Crystal, Space group, Case, Functional, Remark, Result
BaLaSmCuO5, Cmmm, -, ML-hybrid DFT (HSE06), -, static permittivity 23.3
monoclinic Ge1 Mg1 O5 Zr1, No. 15, -, ML-DFT (r2SCAN), -, mean electron mass 0.52 electron masses
BaOsSi, P4/nmm, -, ML-DFT (r2SCAN), -, predicted band gap 0.00 eV
monoclinic As1 Rh1 Sb1, No. 14, H_i center, ML-DD-RSH-CAM, further charges may be stable, transition level above valence band (+1/0) 0.41 eV
ZrBi on 4H-SiC (0001), -, -, ML-DFT (r2SCAN), -, interface energy 1.59 J/m²
TaTi12Ge4Ir4C3, P3m1, -, ML-DFT (r2SCAN), -, bulk modulus 191 GPa
orthorhombic Cu2 Pd1 W1, No. 59, -, ML-DFT (r2SCAN), -, energy of formation 0.08 eV per atom
tetragonal F11 Pd2 Re1, No. 140, -, ML-DFT (r2SCAN), -, predicted band gap 0.75 eV
monoclinic Pd2 Po2 Y1, No. 12, -, ML-DFT (r2SCAN), -, plasma frequency 3.22 eV
Hf2N2S, Immm, -, ML-r2SCAN+rVV10, -, energy of formation -1.99 eV per atom
orthorhombic Ca2 O4 Si1, No. 62, "N_O center, at the allowed chemical potentials that minimize its formation energy", ML-r2SCAN with HSE06 band edges, further charges may be stable, formation energy with Fermi level in mid gap 1.95 eV
GaAs/In0.9375Al0.0625P on GaAs(110), -, -, ML-HSE06 with spin–orbit coupling, this method failed a lab check, hole barrier from the first layer into the second 0.27 eV
monoclinic Al11 Ca1 Mn1(10-1) slab, No. 12, -, an ML model of the study of adsorption in HSE06+D4 (starting from r2SCAN's structures), -, adsorption energy of H by HSE06+D4 -0.35 eV
tetragonal Bi11 Co6 Ni4 Pd3, No. 99, -, ML-DFT (r2SCAN), -, energy of formation 0.07 eV per atom
CaSc4O6, C2/m, (31-1) surface, ML-DFT (r2SCAN), -, work function 2.39 eV
monoclinic Mn1 S2 Sm1(102) slab, No. 14, from the bulk band edges, ML-hybrid DFT (HSE06), 4f levels left out, ionization potential 4.59 eV
Y2Pd2Ag, P4/mbm, -, ML-DFT (r2SCAN), -, bulk modulus 92 GPa
Sr3BiN, Pm-3m, Te on Bi's site, ML-r2SCAN+rVV10 with HSE06 band edges, further charges may be stable, transition level above valence band (+1/0) 0.90 eV
monoclinic H24C21N2O8, No. 5, -, ML-hybrid DFT (HSE06), -, electronic permittivity 2.63
SrMg4TiO(AsO4)4, P4212, -, ML-DFT (r2SCAN), -, mean electron mass 1.93 electron masses
α-Li2O (111)/TiO2 (100) [P42/mnm] interface, -, -, ML-r2SCAN+rVV10 with HSE06 band edges, -, valence offset (film less substrate) 1.97 eV
glassy Al0.48La0.44Ta0.08O1.03N0.36, -, -, ML-DFT (r2SCAN), a learned potential made the glass, formation energy -2.79 eV/atom
orthorhombic C6 Mo1 N14 Zr3, No. 52, -, ML-DFT (r2SCAN), -, energy of formation -0.50 eV per atom
PtTe2 on Ga2AsP (001), -, -, ML-DFT (r2SCAN), -, interface energy 0.68 J/m²